* Ta3Ga2N (P4132): ML-r2SCAN+rVV10 net magnetic moment 0.00 μB per atom
* MgV5Nb4 (P4/mmm): ML-r²SCAN bulk over shear modulus 2.9